Machine-learning estimates for real and hypothetical materials (not simulated directly)

At the ML-DFT (r2SCAN) level, Ba4Sr9Ca3Au8 (C2/m) shows a modulus of rigidity (G) of 9.0 GPa.

According to ML-DD-RSH-CAM, the O(F) defect in CoF3 (R-3c) (remark: further charges may be stable) has a charge-state transition level (+1/0) referenced to the VBM of 2.90 eV.

According to ML-DFT (r2SCAN), Mg2Co2Sn (C2/c) has a ħω_p of 1.79 eV.

According to ML-r2SCAN with hybrid band edges, amorphous B0.6Er0.4O0.91N0.39 on 4H-SiC (remark: a learned potential made the glass; this method failed a lab check; 4f levels left out) has a CBO (B0.6Er0.4O0.91N0.39 minus 4H-SiC) of 1.35 eV.

According to ML-DFT (r2SCAN), Fr3Hg2F7 (I4/mmm) has a ΔH_f of -2.28 eV/atom.

At the ML-r2SCAN with HSE06 band edges level, the Si(Ga) defect in Sr2GaGeN (P21/m) (remark: further charges may be stable) shows a charge-state transition level (+1/0) referenced to the VBM of 0.45 eV.

At the ML-DFT (r2SCAN) level, the Pt_Si–Si_Pt double antisite in PtSi2O6 (C2/c) (charge: 0) shows a defect formation energy E_form of a closely spaced antisite pair of 3.52 eV.

At the ML-r2SCAN+rVV10 level, K6O2ICl (Cmmm) shows a hole eff. mass of 2.07 m_0.

According to ML-DFT (r2SCAN), Y6Cd3SiPd3O20 (I4/mmm) has an electron effective mass m* of 1.02 m_0.

At the ML-evGW0 level, ZnGe2 (P21/c) shows a predicted band gap of 0.54 eV.

According to ML-DFT (r2SCAN), Y4Pt5Zn (C2/m) has a predicted band gap of 0.00 eV.

According to ML-r2SCAN+rVV10, RbLiPbSe2 (C2/m) (remark: without LO-TO splitting) has a highest optical phonon frequency at Γ of 334 1/cm.